Actually the ML-estimated Poisson's ratio of Ti2IrS is 0.32.
Actually the ML-estimated fundamental gap of ZnHf0.02Ti0.98O3 is 3.9 eV.
Actually the ML-estimated direct gap of Pb3S2Cl1.5F0.5 is 1.94 electron volts.
Actually the ML-estimated volume per atom of BaB5O7F3 is 11.60 Å³/atom.
Actually the ML-estimated thermal conductivity of Ca(ReO4)2 is 5.6 W/mK.
Actually the ML-estimated volume per atom of F6O7 is 14.21 Å³/atom.
Actually the ML-estimated fundamental gap of Tl0.95Rb0.05CO2 is 3.3 eV.
Actually the ML-estimated fundamental gap of VNi3Se4 is 0.20 eV.
Actually the ML-estimated fundamental gap of Cs2AgErBr6 is 3.8 eV.
Actually the ML-estimated C12 of Cu0.94Au0.06 is 101 gigapascals.
Actually the ML-estimated Debye temperature of HoCu4Sb is 280 kelvin.
Actually the ML-estimated volume per atom of V3BH5OF4 is 10.05 Å³/atom.